Surrogate-model predictions

At the ML-estimated r2SCAN level, interstitial Mo diffusion in SiC [F-43m] (3C, q = +2) shows a migration barrier of 2.58 eV. According to surrogate HSE06, a complex of Zr replacing Mg and Cd replacing Mg in periclase (MgO) has a binding energy (positive if they attract) (Cd_Mg(+1) + Zr_Mg(+2) → Cd_Mg–Zr_Mg(+3)) of -0.68 eV. At the surrogate HSE06 level, interstitial Ru diffusion in HfO2 [P2_1/c] (monoclinic, q = +4) shows a migration barrier of 3.04 eV. At the surrogate HSE06 level, In-vacancy-assisted migration of In-site Lu in InP [F-43m] (zinc-blende, q = -3) shows a migration barrier of 1.81 eV. At the ML-estimated HSE06 level, a complex of a missing Al atom and C replacing Al in wurtzite AlN (remark: shallow levels aren't counted) shows a transition level below conduction band (+1/0) of 4.25 eV. According to ML-HSE06, Zn-vacancy-assisted migration of Zn-site Sn in ZnSe [F-43m] (zinc-blende, q = 0) has a migration barrier of 1.67 eV. According to estimated r2SCAN, interstitial Ni diffusion in Cu2O [Pn-3m] (cuprite, q = +3) has a migration barrier of 0.77 eV. At the ML-predicted HSE06 level, Ge on Al's site next to interstitial N in theta-Al2O3 [C2/m] shows a binding energy (positive if they attract) (Ge_Al(-1) + N_i(-1) → Ge_Al–N_i(-2)) of -0.07 eV. At the ML-predicted HSE06 level, Br on Te's site next to Ca on Zn's site in ZnTe [F-43m] shows a binding energy (positive if they attract) (Fermi level at mid-gap) of 0.39 eV. According to ML-estimated HSE06, a complex of a H interstitial and a Be interstitial in hexagonal GaN has a binding energy (positive if they attract) (Be_i(+2) + H_i(+1) → Be_i–H_i(+3)) of -0.73 eV. At the ML-HSE06 level, a complex of Si replacing Zn and Mg replacing Zn in InGaZnO4 [P2/m] (long-range-ordered alloy) shows a binding energy (positive if they attract) (between neutral defects) of 0.04 eV. According to ML-estimated HSE06, a complex of P replacing B and Ga replacing B in hexagonal BN has a binding energy (positive if they attract) (Fermi level at mid-gap) of 0.31 eV. At the ML-estimated HSE06 level, a complex of a Cu interstitial and P replacing Ge in zinc-blende SiGe (long-range-ordered alloy) (remark: shallow levels aren't counted) shows a transition level below conduction band (+2/0) of 0.6 eV. At the estimated HSE06 level, Cd on Zr's site next to La on Zr's site in monoclinic ZrO2 [P21/c] shows a binding energy (positive if they attract) (between neutral defects) of 1.04 eV. At the ML-predicted HSE06 level, In migration by the interstitial mechanism in LaAlO3 [R-3c] (rhombohedral, charge +3) shows a migration barrier of 1.21 eV. According to ML-predicted HSE06, a complex of a Li interstitial and a substitutional Bi atom in diamond cubic Si [Fd-3m] (remark: shallow levels aren't counted) has a transition level below conduction band (+1/0) of 0.2 eV.